{"compound": "ZnRh₂Se₄", "space_group": "Fd-3m", "system": "N_Se, in the growth regime where the defect forms most readily", "method": "ML-r²SCAN with HSE06 band edges", "remark": "further charges may be stable", "defect formation energy at mid-gap [eV]": 3.53}
{"compound": "CdGa₄As₄Se", "space_group": "R3m", "system": "Bi_As, in the growth regime where the defect forms most readily", "method": "ML-r²SCAN with HSE06 band edges", "remark": "further charges may be stable", "defect formation energy at mid-gap [eV]": 0.87}
{"compound": "Bi₂Te₂S", "space_group": "R-3m", "system": "Pb_Bi, in the growth regime where the defect forms most readily", "method": "ML-r²SCAN+rVV10 with HSE06 band edges", "remark": "further charges may be stable", "defect formation energy at mid-gap [eV]": 0.24}
{"compound": "Hf₂ON₂", "space_group": "P1", "system": "Hᵢ", "method": "an ML model of the study of a defect (r²SCAN, against HSE06's band edges)", "remark": "further charges may be stable", "energy of formation of the defect with the Fermi energy at the gap centre, in the growth limit that favours it [eV]": 0.73}
{"compound": "Sr₄O₃F₂", "space_group": "C2/m", "system": "Fᵢ, in the growth regime where the defect forms most readily", "method": "ML-r²SCAN with HSE06 band edges", "remark": "further charges may be stable", "defect formation energy at mid-gap [eV]": 0.14}
{"compound": "AgGaTeSe", "space_group": "Cc", "system": "N_Se, in the growth regime where the defect forms most readily", "method": "ML-r²SCAN+rVV10 with HSE06 band edges", "remark": "further charges may be stable", "defect formation energy at mid-gap [eV]": 2.24}
{"compound": "silicon carbide (SiC)", "space_group": "P6₃mc", "system": "In_Si", "method": "an ML model of the study of a defect (r²SCAN, against HSE06's band edges)", "remark": "further charges may be stable", "energy of formation of the defect with the Fermi energy at the gap centre, in the growth limit that favours it [eV]": 3.23}
{"compound": "monoclinic Ba₂BiSbO₆", "system": "F_O, in the growth regime where the defect forms most readily", "method": "ML-r²SCAN with HSE06 band edges", "remark": "further charges may be stable", "defect formation energy at mid-gap [eV]": 0.73}